Estimated by a model fitted to DFT

monoclinic hafnia [#14], hafnium monovacancy neighboring chromium in an interstitial position | surrogate HSE06 hybrid DFT | binding energy (positive if they attract) (Fermi level at the host's own trapped hole's level): 1.48 eV
wurtzite gallium nitride [#186], lutetium at the gallium position neighboring magnesium at the gallium position | ML-predicted HSE06 hybrid DFT | binding energy (positive if they attract) (between neutral defects): 0.09 eV
alpha-quartz silica [#154], boron at the silicon position neighboring a silicon monovacancy | estimated HSE06 hybrid DFT | binding energy (positive if they attract) (B_Si(-1) + v_Si(0) → B_Si–v_Si(-1)): 0.84 eV